Surrogate-model predictions

lithium bromide (100) (Fm-3m) covered by SRO(100) (Pnma)
functional: estimated r2SCAN+rVV10
remark: this method failed a lab check: work of separation
interfacial work of separation: 0.86 J m⁻²

diiron boride (101) (I4/mcm) covered by molybdenum diboride (10-14) (R-3m)
functional: estimated r2SCAN+rVV10
interfacial work of separation: 3.84 J m⁻²

lead bromide (100) (Pnma) covered by zirconium ditelluride (0001) (P-3m1)
functional: estimated r2SCAN+rVV10
remark: this method failed a lab check: work of separation
interfacial work of separation: 0.15 J m⁻²

Pm-3n V3Si(110) on Fd-3m MgAl2O4(110)
functional: estimated r2SCAN+rVV10
remark: this method failed a lab check: work of separation
interfacial work of separation: 2.08 J m⁻²